## RbLuO₂(0001) on top of Bi₂MgO₆(101)
ML-r2SCAN+rVV10 results
remark: this method failed a lab check
work of separation: 1.1 J/m²

## TaRuSb(110) on top of rhombohedral LaAlO₃(112̄0)
ML-r2SCAN+rVV10 results
remark: this method failed a lab check
work of separation: 1.8 J/m²

## TaB₂(101̄1) on top of AlInAs₂(001) [zincblende (100)]
ML-r2SCAN+rVV10 results
remark: this method failed a lab check
work of separation: 1.1 J/m²

## P21/c Mg3P2O8(011) on C2/m Ga2O3(100)
ML-r2SCAN+rVV10 results
remark: this method failed a lab check
work of separation: 0.5 J/m²

## Pt(111) on top of MgSe(100)
ML-r2SCAN+rVV10 results
remark: this method failed a lab check
work of separation: 1.5 J/m²

## IrGe₄(101̄1) on top of AlP(110)
ML-r2SCAN+rVV10 results
remark: this method failed a lab check
work of separation: 1.3 J/m²

## P63/mmc Ti(0001) on P63/mmc Ru(0001)
ML-r2SCAN+rVV10 results
remark: this method failed a lab check
work of separation: 6.0 J/m²

## SnO₂(101) on top of CaS(100), coincidence cell 2
ML-r2SCAN+rVV10 results
remark: this method failed a lab check
work of separation: 1.0 J/m²